Approximate values from a learned model.

ML-r²SCAN+U run on Cs4Mn3Cl10 (I4/mmm) finished: electron effective mass = 1.69 mₑ
ML-r²SCAN+rVV10 run on TiCl₂F₁₀ (P2₁/c) finished: electron effective mass = 7.2 mₑ
ML-r²SCAN+rVV10 run on ordered LiSr₀.₅Ca₀.₅Sb (P-3m1) finished: electron effective mass = 0.44 mₑ
ML-r²SCAN run on RbPdPS₄ (P-1) finished: electron effective mass = 1.14 mₑ
ML-r²SCAN+U run on NaFeSnO₄ (sodium iron tin oxide) (Pnma) finished: electron effective mass = 1.79 mₑ
ML-r²SCAN run on Sr3Nb2V6Ru4O30 (P-1) finished: electron effective mass = 9.9 mₑ
ML-r²SCAN run on ZrSi₇O₁₆ (P3₁21) finished: electron effective mass = 11.7 mₑ
ML-r²SCAN+rVV10 run on K₂CuAlAs₂ (potassium copper aluminum arsenide) (Ibam) finished: electron effective mass = 0.252 mₑ
ML-r²SCAN, without spin-orbit coupling, over all directions run on CeTeO₅ (C2/c) finished: electron effective mass = 18.2 mₑ
ML-r²SCAN run on NaTlPbF6 (P312) finished: electron effective mass = 1.01 mₑ
ML-r²SCAN+rVV10 run on Nd₂TeS₂ (P-3m1) finished: electron effective mass = 0.59 mₑ
ML-r²SCAN run on Cs3TbF6 (Fm-3m) finished: electron effective mass = 0.49 mₑ
ML-r²SCAN+rVV10 run on K2TiI2Br3Cl (Imm2) finished: electron effective mass = 2.65 mₑ
ML-r²SCAN+rVV10 run on C3H6LiO7P (C2/c) finished: electron effective mass = 7.9 mₑ
ML-r²SCAN+rVV10 run on K2MgSnTe4 (I-42m) finished: electron effective mass = 0.37 mₑ
ML-r²SCAN+rVV10 run on TiO2Se2Cl8 (Cc) finished: electron effective mass = 5.8 mₑ